Q: What does ML-r2SCAN give for YScO3 (R-3)?
A: The ion-clamped dielectric constant is 4.09.

Task: estimate the ML-r2SCAN result for Ti12InGaS2 (C222_1).
Answer: ρ(300 K) 138 μΩ·cm

Task: estimate the ML-r2SCAN+rVV10 with HSE06 band edges result for Fe(Mg) in CaMg2Bi2 (P-3m1) (Δμ at the growth limit of lowest defect ΔH_f) (remark: further charges may be stable).
Answer: formation energy with the Fermi level at midgap 1.29 eV

Q: What does an ML model of a dielectric-dependent hybrid with spin–orbit coupling give for PbHfO3/PbHfO3 on BaSnO3(001) (remark: this method failed a lab check)?
A: The conduction band offset of the second layer with respect to the first layer is 0.05 eV.

Task: estimate the ML-r2SCAN result for a Cu3Pt/ZrO2 stack (remark: a learned potential made the glass).
Answer: unrelaxed work of separation 1.40 J/m²

Task: estimate the ML model of the study of adsorption in HSE06 (starting from r2SCAN's structures) result for NaMnO3(01-12) surface (R3c).
Answer: HSE06-calculated fluorine adsorption energy ΔE_F 1.17 eV

Q: What does ML-r2SCAN give for LaMg2Sn (P4/mmm) (remark: without LO-TO splitting)?
A: The top zone-centre optical mode is 214 cm^-1.

Task: estimate the ML-r2SCAN result for Au2Zn (Fddd).
Answer: Drude plasma energy ħΩ_p 7.68 eV